A fitted model's guesses

Si<sub>5</sub>Sn<sub>3</sub>Te<sub>8</sub>Se<sub>2</sub> (space group P4<sub>3</sub>2<sub>1</sub>2) by ML-r²SCAN+rVV10 -> G 13.7 GPa
Cs<sub>12</sub>SrMg<sub>11</sub>Sb<sub>12</sub>S<sub>36</sub> (space group Cm), (110) facet by ML-r2SCAN meta-GGA -> surface energy 0.26 J/m^2
Sr<sub>3</sub>Mn<sub>4</sub>O<sub>12</sub> (space group P-3m1), (10-14) facet by ML-r2SCAN meta-GGA -> surface energy 0.84 J/m^2
Sn<sub>12</sub>H<sub>10</sub>O<sub>12</sub>Pb<sub>3</sub> (space group C2/c) by ML-r²SCAN+rVV10 -> hole effective mass 2.80 m₀
Pu3Te6Ir3Pd3O8 (space group P4/nmm) by ML-r2SCAN meta-GGA -> E<sub>f</sub> -1.50 eV per atom
Co(0001)/Mo-ended A15-type Mo<sub>3</sub>Si(110) interface by ML-r²SCAN+rVV10 (remark: this method failed a lab check) -> work of separation 4.43 J/m^2
SiAs<sub>4</sub>Se<sub>8</sub> (space group P1) by ML-r²SCAN+rVV10 -> E<sub>f</sub> -0.16 eV per atom
In0.625Ga0.375P/Al0.625Ga0.375As0.5Sb0.5 on InP(001) by ML-HSE06+SOC (remark: this method failed a lab check) -> ΔE<sub>c</sub> (second layer relative to the first layer) 0.63 eV
MgZn<sub>3</sub>O<sub>4</sub> (space group P-43m) by ML-r²SCAN+rVV10 -> bulk modulus B<sub>0</sub> 146 GPa
Zr2PtSi2 (space group C2/m), (001) surface by ML-r2SCAN meta-GGA -> surface energy 1.84 J/m^2
Te<sub>3</sub>SeO<sub>8</sub>(001)/LiI(110) by ML-r²SCAN+rVV10 (remark: this method failed a lab check) -> work of separation 0.28 J/m^2
Sb(01-12)/single-layer HfS<sub>2</sub> contact by ML-r²SCAN+rVV10 with HSE06 band edges (remark: this method failed a lab check) -> n-type Schottky barrier 0.25 eV